Surrogate-model predictions

## cubic SiC (carborundum) in F-43m, C-vacancy-assisted migration of C-site Ni, 3C, charge state +2
estimated hybrid DFT (HSE06) results
migration barrier: 4.77 eV

## monoclinic HfO2 (hafnium dioxide) in P2_1/c, Co_{i} migration, monoclinic, charge state +1
ML-DFT (r2SCAN) results
migration barrier: 2.96 eV